Estimated by a model fitted to DFT

ZrSiSe(001)/HfN(100) / ML-predicted r2SCAN+rVV10 / work of separation: 1.36 J/m²
Co₂FeAl(100)/NbIr(100) / ML-predicted r2SCAN+rVV10 / work of separation: 4.99 J/m²
Fm-3m Au(100) on Pm-3m FeRh(110) / ML-predicted r2SCAN+rVV10 / work of separation: 3.45 J/m²
Pmmn Cu3Sn(100) on P63/mmc Ti3AlC2(0001) / ML-predicted r2SCAN+rVV10 / work of separation: 3.65 J/m²
TiGa₃(001)/YPtSb(110) / ML-predicted r2SCAN+rVV10 (remark: this method failed a lab check: work of separation) / work of separation: 2.15 J/m²
Zr₅Si₃(10-10)/ZrB₂(0001) / ML-predicted r2SCAN+rVV10 / work of separation: 5.14 J/m²
Cu₂GeTe₃(121)/SnSe(100) [Pnma] / ML-predicted r2SCAN+rVV10 (remark: this method failed a lab check: work of separation) / work of separation: 0.34 J/m²
Cu(111) on Si-terminated Mo₅Si₃(110) (W5Si3 structure) / ML-predicted r2SCAN+rVV10 (remark: this method has passed no lab check, and failed one on pairs that react) / work of separation: 3.12 J/m²
AuSn(10-11)/Cd(0001) / ML-predicted r2SCAN+rVV10 / work of separation: 1.31 J/m²
P63/mmc Ti3Al(0001) on Pm-3m FeCo(110) / ML-predicted r2SCAN+rVV10 / work of separation: 4.91 J/m²
PtCoO₂(0001)/AuSn(0001) / ML-predicted r2SCAN+rVV10 / work of separation: 3.82 J/m²
LaGaO₃(001)/SrTa₂O₆(100) / ML-predicted r2SCAN+rVV10 / work of separation: 2.56 J/m²
Fm-3m Rh(110) on Ia-3 Y2O3(110) / ML-predicted r2SCAN+rVV10 (remark: this method failed a lab check: work of separation) / work of separation: 2.1 J/m²
HfH₂(101)/Zn₂PN₃(100) / ML-predicted r2SCAN+rVV10 (remark: this method failed a lab check: work of separation) / work of separation: 1.6 J/m²
TaB₂(10-11)/RhTe(10-11) / ML-predicted r2SCAN+rVV10 / work of separation: 2.51 J/m²
TiSe(10-10)/Zr₂Si(001) / ML-predicted r2SCAN+rVV10 / work of separation: 2.67 J/m²
TiN(001) on V-terminated V₃Si(111) (A15 structure) / ML-predicted r2SCAN+rVV10 (remark: this method has passed no lab check, and failed one on pairs that react) / work of separation: 2.99 J/m²
MgPd(110)/body-centered cubic W(111) / ML-predicted r2SCAN+rVV10 / work of separation: 3.15 J/m²
I4/mmm ZrH2(101) on P42/mnm GeO2(110) / ML-predicted r2SCAN+rVV10 (remark: this method failed a lab check: work of separation) / work of separation: 2.01 J/m²
HfTe₂(0001)/SrCaGe(001) / ML-predicted r2SCAN+rVV10 (remark: this method failed a lab check: work of separation) / work of separation: 0.78 J/m²
LaGa₂(10-11)/HoHg(110) / ML-predicted r2SCAN+rVV10 / work of separation: 1.97 J/m²
HfTe₃(001)/Os(0001) / ML-predicted r2SCAN+rVV10 / work of separation: 1.76 J/m²
Mg(10-11)/Ga(001) / ML-predicted r2SCAN+rVV10 / work of separation: 1.46 J/m²
Ti(0001) on Pd2Si(10−11) (Fe2P structure) / ML-predicted r2SCAN+rVV10 (remark: this method has passed no lab check, and failed one on pairs that react) / work of separation: 3.99 J/m²
I4/mmm Gd2BiO2(101) on P42/mnm TiO2(100) / ML-predicted r2SCAN+rVV10 (remark: this method failed a lab check: work of separation) / work of separation: 1.65 J/m²
Ta₂C(10-10)/Rb₂P₃(001) / ML-predicted r2SCAN+rVV10 (remark: this method failed a lab check: work of separation) / work of separation: 2.22 J/m²
P3121 GeO2(10-10) on P4/mmm Ca3BN3(110) / ML-predicted r2SCAN+rVV10 / work of separation: 1.81 J/m²
Cu₂ZnSiTe₄(110)/LaYO₃(001) / ML-predicted r2SCAN+rVV10 / work of separation: 0.91 J/m²
TaSi₂(10-10)/cubic LaAlO₃(110) / ML-predicted r2SCAN+rVV10 (remark: this method failed a lab check: work of separation) / work of separation: 2.03 J/m²
Fm-3m Al(111) on C2/m NiPS3(001) / ML-predicted r2SCAN+rVV10 (remark: this method failed a lab check: work of separation) / work of separation: 0.47 J/m²
ZrW₂(110)/TiSi₂(021) [Cmcm] / ML-predicted r2SCAN+rVV10 / work of separation: 4.65 J/m²
Ba(110) on ZrO₂(001) (baddeleyite structure) / ML-predicted r2SCAN+rVV10 (remark: this method failed a lab check: a work of adhesion's change between two substrates) / work of separation: 1.24 J/m²